Output of a DFT surrogate.

Calculations on amorphous S20Se80 with ML-r²SCAN+rVV10 (remark: a learned potential made the glass) yield a Young's modulus of elasticity of 10.8 GPa.

With ML-r²SCAN+rVV10, we obtain for a-B<sub>55</sub>Si<sub>27</sub>H<sub>10</sub>C<sub>8</sub> (2.236 g/cc) (remark: a learned potential made the glass) a Young's modulus of elasticity of 173 GPa.